Estimates from a network trained on simulations for possibly hypothetical materials (not calculations).

We ran ML-r2SCAN on NdInVN<sub>3</sub> (Imm2, orthorhombic) and found that its bulk modulus is 133 GPa. We ran ML-r2SCAN on Ca<sub>7</sub>Al<sub>10</sub> (R-3m, rhombohedral) and found that its enthalpy of formation is -0.3 eV per atom. When Ca (111) with a LaCuOS (001) overlayer is calculated with ML-r2SCAN+rVV10 (remark: this method failed a lab check), the work of separation (WoS) is 2.3 J/m². When Ti7O6N2 (Fm-3m) is calculated with ML-r2SCAN, the bulk modulus is 233 GPa. We ran ML-r2SCAN on CuGeC (C2) (remark: without LO-TO splitting) and found that its top zone-centre optical mode is 1393 cm-1. We ran ML-HSE06 + SOC on the In<sub>0.125</sub>Ga<sub>0.875</sub>As<sub>0.6875</sub>P<sub>0.3125</sub>/Si<sub>0.71875</sub>Ge<sub>0.28125</sub> interface, pseudomorphic on GaAs(001) (remark: this method failed a lab check) and found that its conduction band step from the first layer to the second layer is -0.4 eV. When Pd (111) on a lithium niobate-type LiNbO<sub>3</sub> (11−20) substrate is calculated with ML-r2SCAN+rVV10 with HSE06 band edges, the barrier height Φ<sub>Bn</sub> is 1.4 eV. We ran ML-r2SCAN on Na<sub>3</sub>LiFe<sub>4</sub>O<sub>12</sub> (R3, rhombohedral) and found that its predicted electronic band gap is 1.1 eV. When amorphous germanium-antimony-selenium (12 at.% Ge, 28 at.% Sb and 60 at.% Se) is calculated with ML-r2SCAN+rVV10 (remark: a learned potential made the glass), the gravimetric density is 4.9 g cm⁻³. When Co<sub>2</sub>Bi<sub>2</sub>SbO<sub>10</sub> (R-3m, rhombohedral) is calculated with ML-r2SCAN+U, the shear modulus of elasticity is 80 GPa. When Cu<sub>4</sub>Zn<sub>3</sub>Ga<sub>2</sub> (R-3m, rhombohedral) is calculated with ML-r2SCAN+rVV10, the enthalpy of formation is -0.1 eV per atom. When In0.875Ga0.125As/AlAs0.6875Sb0.3125 on InP(001) is calculated with ML-HSE06 + SOC (remark: this method failed a lab check), the valence band step from the second layer to the first layer is 0.2 eV. When a Li-for-Ca substitution (LiCa) in Ca<sub>2</sub>MgWO<sub>6</sub> (P2<sub>1</sub>/c, monoclinic) is calculated with ML-DD-RSH-CAM (remark: further charges may be stable), the (0/1-) acceptor level above the valence band is 2.2 eV. When amorphous Si<sub>25.4</sub>Al<sub>6</sub>B<sub>5.2</sub>Y<sub>3.2</sub>O<sub>36.2</sub>N<sub>24.1</sub> is calculated with ML-r2SCAN with HSE06's shift (remark: a learned potential made the glass; this method failed a lab check), the predicted E<sub>Tauc</sub> is 5.0 eV. When CePaMoO<sub>6</sub>(0001) surface (P-31c, trigonal) (from the bulk band edges) is calculated with ML-HSE06, the E<sub>vac</sub> − E<sub>VBM</sub> is 5.0 eV. We ran ML-r2SCAN+rVV10 on Hf<sub>7</sub>Ta<sub>7</sub>O<sub>12</sub>H<sub>10</sub>(103) surface (P-4m2, tetragonal) and found that its γ<sub>surf</sub> is 2.0 J/m².